{"formula": "Cu2CdSnTeSe3", "sg": "Cm", "case": "Ag on Cd's site, in the growth that favours it most", "xc": "ML-r²SCAN+rVV10 with HSE06 band edges", "remark": "further charges may be stable", "defect formation enthalpy with the Fermi energy at midgap [eV]": 0.31}